Machine-learning estimates, not calculations

[estimated hybrid DFT (HSE06)] diamond (C), Be_i-B_C: binding energy (positive if they attract) (B_C(-1) + Be_i(+1) + h⁺ → B_C–Be_i(+1)) = 1.59 eV
[surrogate hybrid DFT (HSE06)] InGaZnO4 in P2/m, O_i-Ag_Ga, an ordered alloy: binding energy (positive if they attract) (Fermi level at the valence band's top) = 0.27 eV
[estimated hybrid DFT (HSE06)] wurtzite ZnO in P6_3mc, Mg_Zn-Ga_Zn: binding energy (positive if they attract) (Ga_Zn(+1) + Mg_Zn(0) → Ga_Zn–Mg_Zn(+1)) = -0.02 eV
[ML-hybrid DFT (HSE06)] monoclinic ZrO2, Cu_i-Sc_Zr: binding energy (positive if they attract) (Sc_Zr(0) + Cu_i(+2) → Sc_Zr–Cu_i(+2)) = 0.86 eV
[ML-estimated hybrid DFT (HSE06)] zinc-blende GaP, Hf_Ga-Fe_Ga (remark: shallow levels aren't counted): transition level below conduction band (+1/0) = 1.75 eV
[ML-estimated hybrid DFT (HSE06)] wurtzite AlN in P63mc, Si on N's site next to Zn on Al's site: binding energy (positive if they attract) (Si_N(+5) + Zn_Al(0) → Si_N–Zn_Al(+5)) = 3.65 eV
[ML-predicted hybrid DFT (HSE06)] wurtzite BeO, Sr_Be-Li_Be: binding energy (positive if they attract) (Li_Be(0) + Sr_Be(+1) → Li_Be–Sr_Be(+1)) = 0.99 eV
[ML-hybrid DFT (HSE06)] bixbyite In2O3 in Ia-3, Sc on In's site next to Si on O's site: binding energy (positive if they attract) (Sc_In(0) + Si_O(+4) → Sc_In–Si_O(+4)) = 0.52 eV
[ML-hybrid DFT (HSE06)] wurtzite GaN, v_Ga-mediated Sr_Ga diffusion, q = -4: migration barrier = 2.66 eV
[ML-hybrid DFT (HSE06)] theta-Al2O3, K_i-Si_Al: binding energy (positive if they attract) (Si_Al(+1) + K_i(+1) → Si_Al–K_i(+2)) = -0.41 eV
[ML-predicted hybrid DFT (HSE06)] rutile SnO2 in P42/mnm, Ba on Sn's site next to a vacancy of O: binding energy (positive if they attract) (Ba_Sn(-1) + v_O(+2) → Ba_Sn–v_O(+1)) = 2.21 eV
[ML-predicted hybrid DFT (HSE06)] quartz (SiO2) in P3_221, v_Si-N_O: binding energy (positive if they attract) (between neutral defects) = 3.3 eV
[ML-estimated hybrid DFT (HSE06)] rhombohedral LaAlO3 in R-3c, O_Al-La_Al: binding energy (positive if they attract) (La_Al(0) + O_Al(+1) → La_Al–O_Al(+1)) = 0.68 eV
[ML-hybrid DFT (HSE06)] bixbyite Sc2O3, vanadium interstitial migration, q = 0: migration barrier = 1.95 eV
[ML-DFT (r2SCAN)] orthorhombic YF3, Ni interstitial migration, q = +1: migration barrier = 1.19 eV
[estimated hybrid DFT (HSE06)] tungstenite (WS2) in P6_3/mmc, Cl_i-Mn_W: binding energy (positive if they attract) (between neutral defects) = 1.09 eV
[ML-hybrid DFT (HSE06)] zinc-blende InP in F-43m, Sb_In-Be_In (remark: shallow levels aren't counted): transition level above valence band (+1/0) = 1.07 eV
[ML-predicted hybrid DFT (HSE06)] h-BN in P63/mmc, P on B's site next to W on B's site (remark: shallow levels aren't counted): transition level above valence band (-1/-2) = 5.35 eV
[ML-predicted hybrid DFT (HSE06)] monoclinic HfO2, v_O-Be_Hf: binding energy (positive if they attract) (Fermi level at mid-gap) = 2.28 eV
[surrogate hybrid DFT (HSE06)] cubic GaSb, Sb_i-Cl_Sb: binding energy (positive if they attract) (between neutral defects) = 1.36 eV
[ML-hybrid DFT (HSE06)] 4H-SiC, Sb_Si-Pd_C (remark: shallow levels aren't counted): transition level above valence band (0/-1) = 2.26 eV
[ML-hybrid DFT (HSE06)] zinc-blende ZnS in F-43m, Ag on Zn's site next to Na on Zn's site: binding energy (positive if they attract) (between neutral defects) = 0.55 eV
[estimated hybrid DFT (HSE06)] alpha-quartz GeO2, Sc_Ge-N_O: binding energy (positive if they attract) (Fermi level at mid-gap) = 0.06 eV
[ML-hybrid DFT (HSE06)] 2H-MoS2, In_Mo-B_Mo (remark: shallow levels aren't counted): transition level above valence band (-1/-2) = 0.45 eV